Machine-learning estimates:

Task: estimate the ML-DFT-r2SCAN result for Pd2HfO6 (space group Pmn2_1).
Answer: Tr(κL)/3 of the isotopically pure material at 300 K (BTE, r2SCAN functional) 20.1 W/(m·K)

Task: estimate the ML-DFT-r2SCAN result for melt-quenched amorphous FeAlTe (atomic ratio Fe:Al:Te = 57:33:10) (remark: a learned potential made the glass).
Answer: E_form -0.02 eV/atom

Task: estimate the ML-r²SCAN+rVV10 result for FePtP4 (space group P2_1/c).
Answer: G 143 GPa

Q: What does ML-DFT-r2SCAN give for Nd2Ti2O7 pyrochlore (at T = 300 K)?
A: The κ_lat without phonon-isotope scattering is 1.84 W/(m·K).

Q: What does ML-r²SCAN+rVV10 give for CrRu4Ga3 (space group I4/mmm)?
A: The G is 112 GPa.

Task: estimate the ML-DFT-r2SCAN result for crystalline WNb on top of amorphous Al2O3 (remark: a learned potential made the glass).
Answer: unrelaxed W_sep 2.88 J m-2

Task: estimate the ML-DFT-r2SCAN result for Ag3(SO4)F (space group P-43m).
Answer: electron band mass 0.42 m_0

Task: estimate the ML-HSEsol result for Li5Tl5At2Cl8 (space group C2/m).
Answer: high-frequency dielectric constant 3.94

Task: estimate the ML-r²SCAN+rVV10 with HSE06 band edges result for LiYF4(112) (scheelite type) with a Pt(001) overlayer.
Answer: electron injection barrier 5.13 eV

Task: estimate the ML-r²SCAN+rVV10 with HSE06 band edges result for the B1 LiF(100)/monoclinic HfSe3(001) interface.
Answer: hole barrier from LiF into HfSe3 -3.70 eV

Task: estimate the ML-DFT-r2SCAN result for Sr3YAg18Ru16Au6 (space group P63/mmc).
Answer: electrical resistivity at 300 K 35.1 μΩ-cm

Q: What does ML-r²SCAN+rVV10 give for K2ScPuS4 (space group P422)?
A: The electron band mass is 12.2 m_0.

Q: What does ML-DFT-r2SCAN give for GeTa2O6 (space group I-4) (temperature: 300)?
A: The Tr(κL)/3 of the isotopically pure material at 300 K (BTE, r2SCAN functional) is 4.6 W/(m·K).

Task: estimate the ML-r²SCAN+rVV10 with HSE06 band edges result for orthorhombic Nb2C(201) deposited on tetragonal ZnF2(110) (remark: this method failed a lab check).
Answer: electron injection barrier 1.02 eV

Q: What does ML-DFT-r2SCAN give for Ba2Sr2SnAs4(001) (space group Pc)?
A: The specific surface energy is 0.53 J m-2.

Q: What does ML-DFT-r2SCAN give for BaSrCaN2 (space group I4mm)?
A: The static εr is 36.4.

Task: estimate the ML model of a dielectric-dependent hybrid with spin–orbit coupling result for the SrHf0.75Zr0.25O3–Ba0.5Pb0.5Zr0.75Ge0.25O3 heterointerface grown on PbZr0.5Hf0.5O3(001) (remark: this method failed a lab check).
Answer: electron barrier from SrZr0.25Hf0.75O3 into Ba0.5Pb0.5Zr0.75Ge0.25O3 -0.85 eV

Task: estimate the ML-DFT-r2SCAN result for amorphous Al69Mg17La9Nb5 oxide (remark: a learned potential made the glass).
Answer: static k value 11.1

Task: estimate the ML-DFT-r2SCAN result for ScGa3Si6Ni2 (space group I-4).
Answer: bulk modulus B 111 GPa

Q: What does ML-r²SCAN+rVV10 give for rhombohedral RbYS2(10-11) with a cubic KBr(100) overlayer (remark: this method failed a lab check)?
A: The work of separation W_sep is 0.25 J m-2.

Task: estimate the ML-r²SCAN with hybrid band edges result for a film of amorphous Si0.8Ca0.2O1.8 on GaSb (remark: a learned potential made the glass; this method failed a lab check).
Answer: conduction band offset (Si0.8Ca0.2O1.8 relative to GaSb) 3.42 eV

Task: estimate the ML-r²SCAN with HSE06 band edges result for N on O's site in SrCa(O2)2 (space group C2) (in the growth that favours it most) (remark: further charges may be stable).
Answer: E_form (EF at midgap) 3.31 eV

Task: estimate the ML-DFT-HSE06 result for CdBiO3 (space group P2_1/m).
Answer: estimated energy gap 1.36 eV

Q: What does ML-r²SCAN+rVV10 give for I41/amd HfSiO4(101) on Fm-3m TiN(100), fit 2 (remark: this method failed a lab check)?
A: The work of separation W_sep is 1.47 J m-2.